Within ML-r²SCAN+rVV10, PdS2 monolayer on a NiSi2(111) electrode is found to have a work of adhesion W_adh for rigid separation of 1.06 J/m2. monolayer WSSe (S side down) on graphite was studied in ML-r²SCAN+rVV10, where its work of adhesion W_adh for rigid separation equals 0.33 J/m2. Within ML-r²SCAN+rVV10, monolayer MoSSe (Se side down) on Rh(100) is found to have a work of adhesion W_adh for rigid separation of 1.57 J/m2. SnS monolayer on a HfN(100) electrode was studied in ML-r²SCAN+rVV10, where its work of adhesion W_adh for rigid separation equals 1.93 J/m2.